Estimates, from a fitted model

Columns: ML-estimated thermal conductivity [W/(m K)]; ML-estimated bulk modulus B [GPa]; ML-estimated ΔH_f [eV/atom]; ML-estimated highest Γ-point phonon frequency [cm^-1]
Cl2CuSSb: 0.95 35.3 -0.65 353
Pb3SeI3Cl: 0.302 22.2 -0.69 170
Ba4P20Au3: 1.73 38.7 -0.54 506
ZnNb4S8: 2.16 93 -1.2 441
ScBS3: 5.4 59 -1.3 902
CaTi0.95V0.05O3: 3.84 175 -3.4 781
Mn2SiPt: 7.8 163 -0.48 330
CoCdS1.99Se0.01: 2.99 64 -0.60 349
Rb5Ce19O31: 2.27 91 -3.5 507
HfNiZr: 7.3 119 -0.41 219
La2Gd2Mo5O19: 2.54 95 -2.8 882
GeTaTe3: 1.11 39.8 -0.36 263
Fe1.53Sb0.47O4: 9.2 198 -1.6 773
Ba3Mg4B3O9F5: 2.72 85 -3.4 1317
VGeSe3: 2.76 43.1 -0.63 370
Bi2SeO6: 1.50 95 -1.1 857